Machine-learning estimates.

Q: What does ML-DFT-r2SCAN give for amorphous SiO2/HfO2 with an oxide layer of 75% Ba and 25% Li (remark: a learned potential made the glass; this method failed a lab check; the HfO2 is largely crystalline)?
A: The threshold shift is -1.30 V.

Task: estimate the ML-DFT-r2SCAN result for an amorphous SiO2/HfO2 stack with an oxide layer whose cations are 50% technetium and 50% tellurium (remark: a learned potential made the glass; this method failed a lab check; the HfO2 is largely crystalline).
Answer: threshold shift -0.48 V

Q: What does ML-DFT-r2SCAN give for an amorphous SiO2/HfO2 stack with an oxide layer whose cations are 75% dysprosium and 25% cerium (remark: a learned potential made the glass; this method failed a lab check; the HfO2 is largely crystalline)?
A: The threshold shift is -0.44 V.

Task: estimate the ML-DFT-r2SCAN result for an amorphous SiO2/HfO2 stack with an oxide layer whose cations are 50% lithium and 50% neodymium (remark: a learned potential made the glass; this method failed a lab check; the HfO2 is largely crystalline).
Answer: threshold shift -0.73 V

Q: What does ML-DFT-r2SCAN give for an amorphous SiO2/HfO2 stack with an oxide layer whose cations are 75% lanthanum and 25% protactinium (remark: a learned potential made the glass; this method failed a lab check; the HfO2 is largely crystalline)?
A: The threshold shift is -0.47 V.

Task: estimate the ML-DFT-r2SCAN result for an amorphous SiO2/HfO2 stack with an oxide layer whose cations are 50% strontium and 50% polonium (remark: a learned potential made the glass; this method failed a lab check; the HfO2 is largely crystalline).
Answer: threshold shift -1.08 V

Task: estimate the ML-DFT-r2SCAN result for an amorphous SiO2/HfO2 stack with an oxide layer whose cations are 75% titanium and 25% samarium (remark: a learned potential made the glass; this method failed a lab check; the HfO2 is largely crystalline).
Answer: threshold shift -0.16 V

Task: estimate the ML-DFT-r2SCAN result for amorphous SiO2/HfO2 with an oxide layer of 50% Ho and 50% Ta (remark: a learned potential made the glass; this method failed a lab check; the HfO2 is largely crystalline).
Answer: threshold shift -0.15 V

Task: estimate the ML-DFT-r2SCAN result for an amorphous SiO2/HfO2 stack with an oxide layer whose cations are 50% silver and 50% lanthanum (remark: a learned potential made the glass; this method failed a lab check; the HfO2 is largely crystalline).
Answer: threshold shift -0.87 V

Task: estimate the ML-DFT-r2SCAN result for an amorphous SiO2/HfO2 stack with an oxide layer whose cations are 75% ytterbium and 25% titanium (remark: a learned potential made the glass; this method failed a lab check; the HfO2 is largely crystalline).
Answer: threshold shift -0.15 V

Task: estimate the ML-DFT-r2SCAN result for an amorphous SiO2/HfO2 stack with an oxide layer whose cations are 75% lanthanum and 25% bismuth (remark: a learned potential made the glass; this method failed a lab check; the HfO2 is largely crystalline).
Answer: threshold shift -0.71 V

Task: estimate the ML-DFT-r2SCAN result for an amorphous SiO2/HfO2 stack with an oxide layer whose cations are 75% tungsten and 25% strontium (remark: a learned potential made the glass; this method failed a lab check; the HfO2 is largely crystalline).
Answer: threshold shift -0.50 V